Surrogate-model predictions:

* OTe (Cm): ML-r2SCAN+rVV10 cohesive energy with SOC 3.2 eV per atom